Estimates from a network trained on simulations for possibly hypothetical materials (not first-principles results).

## B8Dy2O16Sr in C2/m, Sr_Dy–Dy_Sr double antisite, charge: 0
ML-r²SCAN results
E_f (close antisite pair): 1.27 eV

## Li3CaMnN3 in R-3, Mn and Ca on each other's sites, charge: 0
ML-r²SCAN results
E_f (close antisite pair): 4.54 eV

## BaMoO3 in Pnma, Ba_Mo–Mo_Ba double antisite, charge: 0
ML-r2SCAN+U results
E_f (close antisite pair): 6.18 eV

## AgPd8Sr3 in R3m, Pd_Sr–Sr_Pd double antisite, charge: 0
ML-r²SCAN results
E_f (close antisite pair): 2.22 eV

## B12CeLi in Cmc2_1, Li_Ce–Ce_Li double antisite, charge: 0
ML-r²SCAN results
E_f (close antisite pair): 2.44 eV

## K2Re3S6 in C2/c, K_S–S_K double antisite, charge: 0
ML-r2SCAN+rVV10 results
E_f (close antisite pair): 4.81 eV

## AsCaCu in I4_1md, As_Cu–Cu_As double antisite, charge: 0
ML-r²SCAN results
E_f (close antisite pair): 2.18 eV

## CaInRh in Pnma, In_Rh–Rh_In double antisite, charge: 0
ML-r²SCAN results
E_f (close antisite pair): 1.36 eV

## AlInSi4Y4 in P4/m, In_Si–Si_In double antisite, charge: 0
ML-r²SCAN results
E_f (close antisite pair): 0.96 eV

## LiScIrP in F-43m, Ir and Li on each other's sites, charge: 0
ML-r²SCAN results
E_f (close antisite pair): 2.24 eV

## LaPd2Si2 in I4/mmm, Pd and Si on each other's sites, charge: 0
ML-r²SCAN results
E_f (close antisite pair): 1.26 eV

## GeRh2S4 in Fd-3m, Ge_Rh–Rh_Ge double antisite, charge: 0
ML-r²SCAN results
E_f (close antisite pair): 1.49 eV

## FeIrMgRh in F-43m, Ir_Rh–Rh_Ir double antisite, charge: 0
ML-r²SCAN results
E_f (close antisite pair): -0.03 eV

## orthorhombic Na3Dy8Cu3S16 in Immm, Cu–Dy exchange defect, charge: 0
ML-r²SCAN results
E_f (close antisite pair): 1.35 eV

## Mn5OAl4 in Immm, Al and O on each other's sites, charge: 0
ML-r²SCAN results
E_f (close antisite pair): 3.32 eV

## Fe3AlGe in R-3m, Al and Fe on each other's sites, charge: 0
ML-r²SCAN results
E_f (close antisite pair): 0.88 eV

## MnSiO3 in P21/c, Mn and Si on each other's sites, charge: 0
ML-r2SCAN+U results
E_f (close antisite pair): 2.34 eV

## Mn2NiO6Sr4Te2 in P-4m2, Ni_Sr–Sr_Ni double antisite, charge: 0
ML-r²SCAN results
E_f (close antisite pair): 3.36 eV

## Bi4SnTe7 in P-3m1, Bi_Sn–Sn_Bi double antisite, charge: 0
ML-r2SCAN+rVV10 results
E_f (close antisite pair): 0.03 eV

## MnO in Fm-3m, Mn_O–O_Mn double antisite, charge: 0
ML-r²SCAN results
E_f (close antisite pair): 10.23 eV

## As4F6Ni3O6 in I-43m, As_Ni–Ni_As double antisite, charge: 0
ML-r²SCAN results
E_f (close antisite pair): 3.71 eV

## C7Mg2Ti6 in P-1, Ti_Mg–Mg_Ti double antisite, charge: 0
ML-r²SCAN results
E_f (close antisite pair): 0.80 eV

## Co2TaCu in Fm-3m, Co and Ta on each other's sites, charge: 0
ML-r²SCAN results
E_f (close antisite pair): 1.35 eV

## Al4CaGe2Ni in R-3m, Al_Ge–Ge_Al double antisite, charge: 0
ML-r²SCAN results
E_f (close antisite pair): 1.58 eV